None of the values below was calculated or measured; each is a machine-learned estimate of what the named method would yield. Some random noise has been added.

Here the binding energy (positive if they attract) (between neutral defects) for Ga incorporated on the Si sublattice paired with La incorporated on the Ge sublattice in zinc-blende Si$_{0.5}$Ge$_{0.5}$ (modeled as an ordered alloy) is given by estimated HSE06 as about 0.7 eV.
The binding energy (positive if they attract) (between neutral defects) that estimated HSE06 assigns to S_i-Hf_Ge in zinc-blende Si0.5Ge0.5 (an ordered alloy) is 2.3 eV.
Based on estimated HSE06, the capture energy (drop in energy on adding one neutral interstitial to the neutral cluster) for the Ta_i defect added to a vacancy whose nearest neighbours include four Sn in Ge is estimated at 2.04 eV.
Turning to the Sc_Si–Nᵢ pair in zinc blende Si₀.₅Ge₀.₅ (ordered alloy structure), the estimated HSE06 binding energy for neutral defects (positive = bound) amounts to about 2.0 eV.
According to estimated HSE06, the binding energy (positive if they attract) (between neutral defects) for a Cu–vacancy defect pair (Cu_{i}–V_{Ge}) in zinc-blende Si0.5Ge0.5 (ordered alloy phase) equals 2.9 eV.
Here the Eb for neutral pair from neutral constituents (positive means attraction) for a S–Si defect pair (S_Ge–Si_Ge) in α-Ge is given by estimated HSE06 as 0.4 eV.
For a vanadium dopant on a Ge site complexed with a Si-site vacancy in zinc-blende SiGe (ordered arrangement of the alloy atoms), we find the estimated HSE06 E_bind (> 0 is attractive) for neutral pair from neutral constituents to be 2.0 eV.
The estimated HSE06 functional places the pairing energy (neutral defects, positive if bound) for the zinc-boron pair (Zn_Ge–B_i) in zinc-blende Si0.5Ge0.5 (ordered alloy structure) at 2.28 eV.
The estimated HSE06 functional places the total binding energy (fully separated minus clustered, neutral charge states throughout) for a vacant site bordered by two Se and two In in substitutional positions in silicon at 7.95 eV.
